Surrogate-model predictions

We ran ML-r2SCAN+rVV10 on WS2 (0001) covered by YFeO3 (110) and found that its work of separation is 0.4 J/m².

We ran ML-r2SCAN+rVV10 on LuS (100) covered by TiGa3 (112) and found that its work of separation is 1.9 J/m².

We ran ML-r2SCAN+rVV10 on body-centered cubic W (100) covered by SrTl (110) and found that its work of separation is 2.4 J/m².

When LaNbO4 (110) covered by Hf3AlN (001) is calculated with ML-r2SCAN+rVV10 (remark: this method failed a lab check: work of separation), the work of separation is 1.4 J/m².